These calculated values have been blurred a little, so none is exact

w-AlN, pair made of a Sc-on-Al substitution and an Al vacancy by approximate DFT-HSE06 (remark: Sc_Al–v_Al can rearrange into a lower defect) -> (3-/2-) CTL below the CBM 2.72 eV